Rough figures, taken from calculations and perturbed at random.

In this work, the most negative segregation energy for Mo solute in Ir at 600 K at the approximate r2SCAN meta-GGA level is -0.2 eV.
Here the most negative segregation energy for Ba solute in Ta at 700 K is given by approximate r2SCAN meta-GGA as -1.7 eV.
The short answer is that the approximate r2SCAN meta-GGA most negative segregation energy for S solute in Rh at 850 K is -1.6 eV.
Going by approximate r2SCAN meta-GGA, the most negative segregation energy for Ti solute in Pt at 500 K should be about 0.08 eV.
With the approximate r2SCAN meta-GGA functional, the most negative segregation energy for Mo solute in Ti at 550 K works out to -0.7 eV.
Using approximate r2SCAN meta-GGA, we find that the most negative segregation energy for Bi solute in Rh at 450 K is about -1.13 eV.
For the most negative segregation energy of Ru solute in Ni at 750 K, approximate r2SCAN meta-GGA yields -0.26 eV.
The predicted most negative segregation energy for Ca solute in Al at 550 K, using approximate r2SCAN meta-GGA, is about -1.47 eV.
For Zr solute in Ni at 900 K, we find the approximate r2SCAN meta-GGA most negative segregation energy to be about -1.40 eV.
Our approximate r2SCAN meta-GGA estimate of the most negative segregation energy for Se solute in W at 800 K is about -2.72 eV.
For the most negative segregation energy for Al in Pd at 800 K, the approximate r2SCAN meta-GGA value is about -0.58 eV.
Next is Li in Cu at 800 K, where approximate r2SCAN meta-GGA puts the most negative segregation energy at about -0.15 eV.
